Estimates from a network trained on simulations for known or invented materials (not first-principles results)

Q: What does ML-r2SCAN+rVV10 give for the (010) surface of CoSiTe4 [No. 1]?
A: The surface energy is 0.33 J/m^2.